Q: What does ML-HSE give for Sb₂SeS₂ (P2₁/m, #11)?
A: The estimated least direct gap is 1.28 eV.

Q: What does ML-r²SCAN give for BaMnHfO₆ (P312, #149)?
A: The estimated least direct gap is 0.94 eV.

Q: What does ML-HSE give for C₇H₆O₃Al (P2₁/c, #14)?
A: The estimated least direct gap is 4.41 eV.

Task: estimate the ML-GW (G0W0@r²SCAN) result for NdBiAl₂O₆ (R3, #146) (remark: 4f levels left out).
Answer: estimated least direct gap 5.24 eV

Q: What does ML-HSE give for BaSn2TeO5 (Immm)?
A: The estimated least direct gap is 1.66 eV.

Task: estimate the ML-r²SCAN result for CaB₅O₇F₃ (Cmc2₁, #36).
Answer: estimated least direct gap 7.53 eV

Task: estimate the ML-HSE result for Li3RhI3Br3 (Fmm2).
Answer: estimated least direct gap 2.21 eV

Q: What does ML-r²SCAN give for AgInSiSe₄ (I4̄, #82)?
A: The estimated least direct gap is 1.90 eV.